Zn-Rh-Au compound Zn3Rh3Au (space group R-3m, rhombohedral) | ML-r2SCAN | figure of merit ρλ along the optimal transport axis 11.2 ×10⁻¹⁶ Ω m²
BaAgScSe3 (barium silver scandium selenide) (space group Cm, monoclinic) | ML-r2SCAN | m* (hole polaron) 0.69 mₑ